ML estimates (not calculations).

We ran ML-r²SCAN+rVV10 on amorphous As47Sr27Al14B12 oxide (remark: a learned potential made the glass) and found that its Young's modulus is 53 GPa. When R32 trinickel diselenide (10-11) on a Fm-3m strontium fluoride (111) substrate is calculated with ML-r²SCAN+rVV10 with HSE06 band edges (remark: this method failed a lab check), the electron barrier is 3.62 eV. We ran ML-r²SCAN+rVV10 on a Pnma SrGd2O4(001)/Pmmn Cu3Sn(001) junction (remark: this method failed a lab check) and found that its work of separation is 1.02 J/m². We ran ML-DFT-r2SCAN on the ruthenium silicide RuSi3 (space group #64) and found that its predicted band gap is 0.00 eV.